Values estimated by a neural network (not first-principles results).

rhombohedral Na2Pb(RhO3)2 (R-3m, #166) | ML-HSE06 | estimated VBM–CBM gap 2.36 eV
orthorhombic NiPt3 (Pnma, #62) | ML-HSE06 | estimated VBM–CBM gap 0.00 eV